Machine-learning estimates, not calculations

Calculations on interstitial Cu beside a P_Si substitution in low quartz (SiO2) with ML-predicted HSE06 (remark: shallow levels aren't counted) yield a ε(+2/0) above the valence band maximum of 3.85 eV.
Calculations on a nearest-neighbor pair of a Ni atom at an interstitial site and a Ti atom occupying a Si site in 4H-SiC with surrogate HSE06 (remark: shallow levels aren't counted) yield a transition level above valence band (0/-1) of 2.76 eV.
With surrogate HSE06, we obtain for the Mo_Ga substitutional defect as a nearest neighbour of a single Ga vacancy in monoclinic Ga2O3 (remark: shallow levels aren't counted) a transition level above valence band (0/-1) of 2.72 eV.
Calculations on a Na_i interstitial beside an extra, interstitial C atom in silicon with ML-predicted HSE06 (remark: shallow levels aren't counted) yield a +1/0 ionization level above the VBM of 0.59 eV.
Calculations on C on O's site next to S on O's site in monoclinic ZrO2 with surrogate HSE06 (remark: shallow levels aren't counted) yield an energy of the +4/+2 transition above the valence band top of 2.62 eV.
With ML-HSE06, we obtain for the first-neighbour pair formed by Sc at a site normally held by Si and N substituting for O in zircon-type HfSiO4 (remark: shallow levels aren't counted) a -1/-2 level, VBM-referenced of 3.64 eV.
Calculations on the 1NN complex of Sc occupying one Al site with Ti occupying one Al site in α-Al2O3 with ML-predicted HSE06 (remark: shallow levels aren't counted) yield a transition level above valence band (-1/-2) of 7.97 eV.
Calculations on the P_N substitutional defect immediately neighbouring Ti occupying one Ga site in alpha-GaN with ML-predicted HSE06 (remark: shallow levels aren't counted) yield a position of the +1/0 level above the VBM of 2.75 eV.